Surrogate-model predictions

crystal & symmetry & case & functional & remark & result \\
\hline
BN & F-43m & Ca migration by the vacancy mechanism, zinc-blende, on B's site, paired with a vacancy of B, charge -4 & ML-HSE06 & - & migration barrier 3.54 eV \\
gallium monoarsenide & - & vacancy-assisted diffusion of substitutional sulfur on arsenic sites, charge state 0 & surrogate HSE06 & - & migration barrier 2.57 eV \\
cubic yttrium(III) oxide & Ia-3, cubic & (Nᵢ + Se_O) complex & estimated HSE06 & - & binding energy of the complex ((Se_O-Nᵢ)⁻³ from Se_O⁰ + Nᵢ⁻³, positive = bound) 0.37 eV \\
aluminium nitride & - & (Nᵢ + Ca_Al) complex & ML-predicted HSE06 & - & binding energy of the complex ((Ca_Al-Nᵢ)⁺¹ from Ca_Al⁰ + Nᵢ⁺¹, positive = bound) 1.24 eV \\
m-hafnium dioxide & - & (Liᵢ + Nb_Hf) complex & surrogate HSE06 & - & binding energy of the complex ((Nb_Hf-Liᵢ)⁺¹ from Nb_Hf⁰ + Liᵢ⁺¹, positive = bound) 0.18 eV \\
4H-SiC & P63mc & Cl on C's site next to interstitial Na & ML-HSE06 & shallow levels aren't counted & (0/−1) CTL below the CBM 0.01 eV \\
aluminium oxide & R-3c, rhombohedral & vacancy-assisted diffusion of substitutional strontium on aluminum sites, corundum, charge state -4 & estimated r2SCAN & - & migration barrier 2.67 eV \\
gallium monophosphide & - & (Sn_Ga + In_Ga) complex & ML-estimated HSE06 & - & binding energy of the complex ((In_Ga-Sn_Ga)⁺¹ from In_Ga⁰ + Sn_Ga⁺¹, positive = bound) 0 eV \\
zirconium oxide & P2₁/c, monoclinic & vacancy-assisted diffusion of substitutional calcium on zirconium sites, monoclinic, charge state -6 & estimated r2SCAN & - & migration barrier 2.5 eV \\
bixbyite indium sesquioxide & - & (Mo_In + Ba_In) complex & estimated HSE06 & shallow levels aren't counted & (+2/+1) CTL above the VBM 2.02 eV \\
ordered Hf₀.₅Zr₀.₅O₂ & Pc, monoclinic & (Beᵢ + Ta_Zr) complex, atomically ordered alloy & surrogate HSE06 & shallow levels aren't counted & (−1/−3) CTL below the CBM 0.4 eV \\
beta-Si3N4 & P63/m & Ga on Si's site next to O on N's site & ML-predicted HSE06 & - & binding energy of the complex ((Ga_Si-O_N)⁻² from Ga_Si⁻¹ + O_N⁻¹, positive = bound) -0.15 eV \\
elemental silicon & - & (Va_Si + Al_Si) complex & estimated HSE06 & - & binding energy of the complex ((Al_Si-Va_Si)⁻¹ from Al_Si⁻¹ + Va_Si⁰, positive = bound) 1.2 eV \\
gallia & C2/m, monoclinic & diffusion of interstitial barium, β-phase, charge state +2 & ML-HSE06 & - & migration barrier 1.01 eV \\
rhombohedral lanthanum aluminum oxide & - & (Cuᵢ + Cuᵢ) complex & ML-predicted HSE06 & - & binding energy of the complex ((Cuᵢ-Cuᵢ)⁺⁵ from Cuᵢ⁺² + Cuᵢ⁺³, positive = bound) -0.67 eV \\
carbon & Fd-3m, cubic & (Liᵢ + S_C) complex & ML-predicted HSE06 & shallow levels aren't counted & (+1/0) CTL above the VBM 3.59 eV \\
CuAu-type In₀.₅Ga₀.₅As & - & (Coᵢ + C_As) complex, atomically ordered alloy & estimated HSE06 & - & binding energy of the complex ((C_As-Coᵢ)⁰ from C_As⁻¹ + Coᵢ⁺¹, positive = bound) 0.53 eV \\
indium gallium zinc oxide & P2/m, monoclinic & (Va_Zn + Ge_In) complex, atomically ordered alloy & ML-predicted HSE06 & - & binding energy of the complex ((Ge_In-Va_Zn)⁺² from Ge_In⁺¹ + Va_Zn⁺¹, positive = bound) -0.14 eV \\
molybdenite (molybdenum(IV) sulfide) & P6₃/mmc, hexagonal & (Re_Mo + C_Mo) complex & ML-estimated HSE06 & - & binding energy of the complex ((C_Mo-Re_Mo)⁰ from C_Mo⁻¹ + Re_Mo⁺¹, positive = bound) 0.49 eV \\
indium monophosphide & - & (Pᵢ + Cᵢ) complex & estimated HSE06 & - & binding energy of the complex ((Cᵢ-Pᵢ)⁻¹ from Cᵢ⁰ + Pᵢ⁻¹, positive = bound) 1.75 eV \\
alpha-quartz GeO2 & P3121 & C on Ge's site next to P on Ge's site & ML-estimated HSE06 & - & binding energy of the complex (E_F at midgap, positive = bound) 0.25 eV \\
α-quartz silicon(IV) oxide & P3₂21, trigonal & (Zn_Si + S_O) complex & surrogate HSE06 & - & binding energy of the complex (neutral pair from neutral constituents, positive = bound) 4.07 eV \\
HfSiO4 & I41/amd & Cd migration by the interstitial mechanism, zircon-type, charge +2 & ML-r2SCAN & - & migration barrier 0.17 eV \\
CaF2 & Fm-3m & Ga migration by the interstitial mechanism, fluorite-type, charge -1 & ML-estimated HSE06 & - & migration barrier 0.74 eV \\